Surrogate-model predictions

| Crystal | Theory | Remark | W_sep [J/m²] |
|---|---|---|---|
| tetragonal dihafnium silicide (101)/orthorhombic nickel germanide (001) interface | ML-predicted r2SCAN+rVV10 | - | 3.29 |
| Heusler Co2FeSi (100)/cubic rubidium germanium iodide (110) interface | ML-predicted r2SCAN+rVV10 | this method failed a lab check: work of separation | 1.31 |
| monoclinic strontium metaniobate (010)/antifluorite sodium oxide (110) interface | ML-predicted r2SCAN+rVV10 | - | 1.39 |
| hafnium (0001) coating on lanthanum scandate (010) (orthorhombic perovskite structure) | ML-predicted r2SCAN+rVV10 | this method failed a lab check: a work of adhesion's change between two substrates | 2.11 |